{"formula": "amorphous Al0.74Si0.18Ba0.08O1.166N0.256", "xc": "ML-r²SCAN+rVV10", "remark": "a learned potential made the glass", "formation energy [eV/atom]": -2.81}
{"formula": "single-layer GaSe contacted by PtTe", "xc": "ML-r²SCAN+rVV10 with HSE06 band edges", "remark": "this method failed a lab check", "electron barrier [eV]": 1.36}
{"formula": "PbBr3", "sg": "P21/c, no. 14", "xc": "ML-r²SCAN+rVV10", "estimated band gap [eV]": 1.81}
{"formula": "PtIr2Ni2", "sg": "C2/m, no. 12", "xc": "ML-r²SCAN", "shear modulus [GPa]": 133}